These calculated values have been blurred a little, so none is exact

A nearest-neighbor pair of silicon substituting for hafnium and nitrogen substituting for oxygen in polar orthorhombic HfO2 was studied in approximate HSE06 (remark: some electrons of N_O–Si_Hf(-3) may be the host's own), where its complex binding energy, N_O(-1) + Si_Hf(-2) → N_O–Si_Hf(-3) equals -0.78 eV.
Hf on Al's site next to N on O's site in alpha-Al2O3 (R-3c) was studied in approximate HSE06 (remark: Hf_Al–N_O(+4) may not be converged), where its charge-conserving binding energy for Hf_Al(+1) + N_O(+3) → Hf_Al–N_O(+4) equals -1.12 eV.
Within approximate HSE06, the Pt_Si-C_i pair in diamond cubic Si (Fd-3m) (remark: Pt_Si–C_i(0) can rearrange into a lower defect; the host may rearrange around Pt_Si–C_i(0); Pt_Si–C_i can rearrange into a lower defect) is found to have an equilibrium binding energy at mid-gap of 1.95 eV.
A complex of N on the O site and W in place of one In atom in crystalline InGaZnO4, with Ga and Zn ordered in rows was studied in approximate HSE06 (remark: N_O–W_In(+5) is lower with its parts further apart; the host may rearrange around N_O–W_In(+5); N_O–W_In(+5) may not be converged; the host may rearrange around N_O(+2); W_In(+3) may not be converged), where its binding energy for N_O(+2) + W_In(+3) → N_O–W_In(+5) equals -1.02 eV.
Within approximate HSE06, substitutional Mn on the Ga site directly beside O occupying one N site in wurtzite GaN is found to have a binding energy of the pair in charge state +2 of -0.31 eV.
Within approximate HSE06, Sc on Mg's site next to a vacancy of Mg in rock-salt MgO is found to have a pair binding energy for a Fermi level at mid-gap of 1.01 eV.